ML-r2SCAN+rVV10 gives amorphous Ti<sub>3</sub>B<sub>16</sub>C<sub>81</sub> (density 3.052 g/cm³) (remark: a learned potential made the glass) a formation energy of 0.55 eV/atom.
ML-r2SCAN+rVV10 gives amorphous Ge23Mo8Se64S5 (remark: a learned potential made the glass) a formation energy of -0.25 eV/atom.
ML-r2SCAN+rVV10 predicts that amorphous 68ZrO<sub>2</sub>·26SiO<sub>2</sub>·6HfO<sub>2</sub> (remark: a learned potential made the glass) has a formation energy of -3.47 eV/atom.
ML-r2SCAN+rVV10 predicts that amorphous Si81Lu19 oxynitride with 25% N (remark: a learned potential made the glass) has a formation energy of -2.56 eV/atom.
ML-r2SCAN+rVV10 predicts that amorphous Hf<sub>37</sub>Te<sub>63</sub> (remark: a learned potential made the glass) has a formation energy of -0.69 eV/atom.
ML-r2SCAN+rVV10 predicts that amorphous La<sub>0.45</sub>Al<sub>0.34</sub>Sr<sub>0.21</sub>O<sub>0.742</sub>N<sub>0.436</sub> (remark: a learned potential made the glass) has a formation energy of -2.59 eV/atom.
ML-r2SCAN+rVV10 gives amorphous 38P<sub>2</sub>O<sub>5</sub>·35La<sub>2</sub>O<sub>3</sub>·27Al<sub>2</sub>O<sub>3</sub> (remark: a learned potential made the glass) a formation energy of -3.20 eV/atom.
ML-DFT (r2SCAN) gives amorphous Co<sub>83</sub>Al<sub>17</sub> (remark: a learned potential made the glass) a formation energy of -0.02 eV/atom.
ML-r2SCAN+rVV10 predicts that amorphous Bi<sub>32</sub>Si<sub>21</sub>Se<sub>47</sub> (remark: a learned potential made the glass) has a formation energy of -0.27 eV/atom.
ML-DFT (r2SCAN) predicts that amorphous Ta<sub>71</sub>Na<sub>15</sub>P<sub>14</sub> (remark: a learned potential made the glass) has a formation energy of 0.02 eV/atom.
ML-r2SCAN+rVV10 predicts that amorphous In46Sn32Zn15Ti7 oxide (remark: a learned potential made the glass) has a formation energy of -1.87 eV/atom.
ML-r2SCAN+rVV10 gives amorphous Al59Si29Mg12 oxide (remark: a learned potential made the glass) a formation energy of -3.11 eV/atom.
ML-r2SCAN+rVV10 predicts that amorphous 50Al<sub>2</sub>O<sub>3</sub>·28In<sub>2</sub>O<sub>3</sub>·22Ga<sub>2</sub>O<sub>3</sub> (remark: a learned potential made the glass) has a formation energy of -2.53 eV/atom.
ML-r2SCAN+rVV10 predicts that amorphous 72.1Sc<sub>2</sub>O<sub>3</sub>·19.8TiO<sub>2</sub>·8.1Ga<sub>2</sub>O<sub>3</sub> (remark: a learned potential made the glass) has a formation energy of -3.60 eV/atom.
ML-r2SCAN+rVV10 gives amorphous Ge<sub>17</sub>Sb<sub>19</sub>Te<sub>64</sub> (remark: a learned potential made the glass) a formation energy of 0.04 eV/atom.
ML-r2SCAN+rVV10 gives amorphous Sb<sub>47</sub>Te<sub>53</sub> (remark: a learned potential made the glass) a formation energy of 0.04 eV/atom.